Rough figures, taken from calculations and perturbed at random.

Approximate r2SCAN+rVV10 with HSE06 band edges puts the conduction-band offset (Sr₂SnS₄ minus GeO₂) for Ama2 Sr₂SnS₄ (100) grown on P4₂/mnm GeO₂ (100) at 3.53 eV.
In the case of a pair made of the O self-interstitial and the O self-interstitial in β-Ga₂O₃, the (2−/0) thermodynamic transition level below the conduction band edge from approximate HSE06 is about 1.3 eV.
Evaluating the dopant segregation energy (interface minus Ge bulk) for Cu as an interstitial at the interface of GaAs on Ge(001) (0.78×10¹⁴ per cm²) (remark: another sort of site lies lower) with approximate r²SCAN gives about -0.1 eV.
Approximate r2SCAN+rVV10 with HSE06 band edges conduction-band offset (MoSe₂ minus HfNCl) for the 2D heterostructure MoSe₂/HfNCl: 0.7 eV.
What does approximate HSE06 give for the complex binding energy (positive = bound) for neutral defects of a pair made of a C substitutional on O and a Sc substitutional on Hf in monoclinic HfZrO₄ (Pc, chemically ordered alloy)? about 2.61 eV.
Question: For a pair made of an Al substitutional on Mg and a Sc substitutional on Mg in cubic MgO (Fm3̄m), what is the complex binding energy (positive = bound) for neutral defects in approximate HSE06? Answer: about 0.35 eV.
The free energy of solute segregation to grain boundaries that approximate r²SCAN assigns to Ti with S in solid solution (600 K) is about -0.28 eV.
We consider SbI3 on GaSe, for which the approximate r2SCAN+rVV10 with HSE06 band edges conduction-band offset (SbI₃ minus GaSe) is about -0.59 eV.
The table lists the approximate r²SCAN dopant segregation energy (interface minus Si bulk) for Sn in place of Ge or Si at the interface of Si0.75Ge0.25 on Si(110) (0.6×10¹⁴ per cm²) (remark: the alloy is an ordered stand-in) as about 0.0 eV.
For a system consisting of the O self-interstitial in monoclinic HfO₂, the approximate PBE0 (0/+) thermodynamic transition level above the valence band edge is 1.84 eV.
In this work, the metastable (0/+) thermodynamic transition level below the conduction band edge for an oxygen–titanium divacancy in rutile (TiO₂) (remark: sensitive to the host's soft mode; the host may rearrange around v_O–v_Ti(+1); the host may rearrange around v_O–v_Ti(0)) at the approximate HSE06 level is 1.96 eV.
Checked the approximate PBE0 complex binding energy (positive = bound) for (C(Al)-La(Al))• from C(Al)• + La(Al)× for a pair made of a C substitutional on Al and a La substitutional on Al in corundum (Al₂O₃) and got 0.6 eV.
The approximate HSE06 data give the (0/+) thermodynamic transition level above the valence band edge for an O vacancy in ceria (CeO₂) (Fm3̄m) (remark: a lower state of v_O(0) may be missing; a lower state of v_O(+1) may be missing) as 2.66 eV.
The table lists the approximate r²SCAN upper bound on the migration barrier in the (1 1̄ 0) plane for Hf migration by the vacancy mechanism in GeO2 (P42/mnm, rutile, on Ge's site, paired with a vacancy of Ge, charge -4) as about 3.68 eV.
The predicted electron Schottky barrier for CuPd(110) on Y2O3(110) (bixbyite structure), using approximate r2SCAN+rVV10 with HSE06 band edges, is 3.01 eV.
Our approximate PBE0 estimate of the complex binding energy (positive = bound) for (Y(Zr)-V(O))′ from Y(Zr)′ + V(O)× for Y on Zr's site next to a vacancy of O in monoclinic ZrO2 (P21/c) is about 0.1 eV.
The table lists the approximate HSE06 complex binding energy (positive = bound) for (Na(Mg)-V(O))× from Na(Mg)′ + V(O)• for a pair made of a Na substitutional on Mg and an O vacancy in B1 MgO as 0.80 eV.
For a pair made of a F substitutional on O and a Zn substitutional on Al in α-Al₂O₃ (R3̄c), the approximate r²SCAN E(d = 4.16 Å) − E(nearest pair) for q = 0 (lowest found) is 0.7 eV.
